crystal & symmetry & system & theory & remark & result \\
\hline
tetragonal Pu$_3$Co$_{16}$Pt$_8$(101) surface & I4/mmm & - & ML-r²SCAN & - & specific surface energy 1.8 J m⁻² \\
Ag(001)/Li-terminated LiAlO$_2$(101) (γ-LiAlO2 structure) interface & - & - & ML-r2SCAN+rVV10 with HSE06 band edges & - & n-type Schottky barrier 2.9 eV \\
Cr on AlN(000-1) & - & - & ML-r2SCAN with HSE06 band edges & this method failed a lab check & n-type Schottky barrier 2.2 eV \\
cubic MgAu(111)/cubic AlAs(110) interface & - & - & ML-r2SCAN+rVV10 with HSE06 band edges & this method failed a lab check & n-type Schottky barrier 1.0 eV \\
tetragonal Ra$_2$LaCu$_2$NbO$_8$ & I4/mcm & - & ML-r²SCAN & - & hole effective mass 0.7 m_0 \\
CrNiPt3 & Cmcm & - & ML-r²SCAN & - & enthalpy of formation -0.3 eV atom⁻¹ \\
LiInTe2 & I4/mcm & temperature: 300 & ML-r2SCAN+rVV10 & - & direction-averaged phonon thermal conductivity of the isotopically pure crystal at 300 K from the Boltzmann transport equation with r2SCAN 1.9 W/(m K) \\
orthorhombic La$_2$Pt$_2$Re & Cmce & - & ML-r²SCAN & - & room-temperature resistivity 84 μΩ·cm \\
monoclinic Bi$_7$Te & C2/m & - & ML-r2SCAN+rVV10 & - & shear modulus μ 13 GPa \\
Y$_3$La/a-HfO$_2$ & - & - & ML-r²SCAN & a learned potential made the glass & work of separation with slabs frozen at the interface geometry 3.7 J m⁻² \\
tetragonal lithium rhenate(VII) & I4$_1$/a & - & ML-r2SCAN+rVV10 & - & shear modulus μ 19 GPa \\
orthorhombic Re$_{16}$Mo$_{24}$N$_5$(100) surface & Fmm2 & - & ML-r²SCAN & - & specific surface energy 2.8 J m⁻² \\